In place of calculations or measurements, all entries below give a machine-learned model's estimate of what the named method would yield. Some random noise has been added.

If estimated r2SCAN meta-GGA is used for an interstitial Na atom sitting between the vanadium disilicide film and the germanium (100) surface (remark: an idealized interface), the resulting segregation energy per dopant atom is about -1.54 eV.
Going by estimated r2SCAN meta-GGA, the dopant segregation energy for one Bi atom in place of a host Si atom located at the silicon (111)/trimolybdenum silicide boundary (remark: an idealized interface) should be about -0.4 eV.
In the estimated r2SCAN meta-GGA description of the Te-on-Si substitution at the a-Al2O3/Si3Ge (001) interface (remark: an idealized interface; a learned potential made the glass), the segregation energy (dopant energy at the best interface site minus that inside the semiconductor) is -1.6 eV.
Estimated r2SCAN meta-GGA | substitutional In at the interface of thulium on SiGe (100) (remark: an idealized interface) | segregation energy (energy change on moving the dopant from inside the semiconductor to its most stable interface site) | about -1.27 eV
The estimated r2SCAN meta-GGA number for the interfacial segregation energy (energy at the preferred interface site, taking the semiconductor interior as zero) of one Mg atom in place of a host Si atom at the junction of a-CaO and silicon (100) (remark: an idealized interface; a learned potential made the glass) is about -0.97 eV.
At the estimated r2SCAN meta-GGA level, the interfacial segregation energy for B substituting for Ge at the buried interface of indium (body-centred tetragonal)-covered germanium (110) (remark: an idealized interface) is about 0.3 eV.
The estimated r2SCAN meta-GGA value of the best-site segregation energy (interface minus semiconductor interior) for O at an interstitial site at the interface of aluminum (fcc) on silicon (111) (remark: an idealized interface) is -1.24 eV.
The estimated r2SCAN meta-GGA functional places the interface segregation energy (lowest-energy interface site minus semiconductor bulk site) for a substitutional Se atom at the tungsten digermanide/silicon (111) interface (remark: an idealized interface) at -2.5 eV.
For the Cr_i defect at the interface between niobium-germanium and silicon (111) (remark: an idealized interface), the estimated r2SCAN meta-GGA interface segregation energy is -2.3 eV.
Estimated r2SCAN meta-GGA segregation energy (best interface site versus semiconductor bulk, negative values favour pile-up) for the gadolinium monosilicide/germanium (100) interface with the Zr_i defect (remark: an idealized interface): -4.3 eV.
The value we adopt for the estimated r2SCAN meta-GGA dopant segregation energy of the N_Ge substitutional defect at the germanium (110) face beneath a layer of niobium disilicide (CrSi2 type) (remark: an idealized interface) is about -2.40 eV.
